ordered Sr0.5Ca1.5Cl2O (No. 62), (001) facet, from the bulk band edges
functional: ML-HSE
ionisation energy: 7.1 eV

NaNiVO4 (Imma)
functional: ML-r2SCAN+U
bulk modulus K: 118 GPa

single-layer PtS2 contacted by Ir(111)
functional: ML-r2SCAN+rVV10
unrelaxed work of separation W_sep: 1.8 J m⁻²

Y5Fe4Al (No. 83)
functional: ML-r²SCAN
remark: without LO-TO splitting
highest-frequency Γ mode without LO–TO splitting: 245 1/cm